Estimates, from a fitted model

# ML-estimated fundamental band gap [eV]; ML-estimated highest phonon frequency [cm-1]
K2SnSi2S6 = 2.7, 575
Mo0.26W0.74S1.64Se0.36 = 2.0, 457
Cu2CdSnSSe3 = 1.1, 312
Sr2CdTeSe6 = 1.6, 221
Eu0.5Er0.5VO4 = 3.2, 921
AgSc(SO3)2 [P63mc] = 4.3, 1082
BeAl2S4 = 4.2, 562
Zn0.3Mn2.7O4 [I41/amd] = 2.3, 675
Tm3V6Bi3Pb2O28 = 2.4, 891
SnAs2Se5.64Te0.36 = 1.3, 277
Si(TeO3)2 [P2_1/c, monoclinic] = 4.6, 933
Na2Ni2WO6 = 2.8, 809
Sn0.26W0.74S1.36Se0.64 = 1.3, 438
Ga3Sb5Cl12 = 2.8, 362
In0.3Ga0.7As0.77P0.23 = 1.4, 348
FeGa2.66Al0.34 = 0.40, 360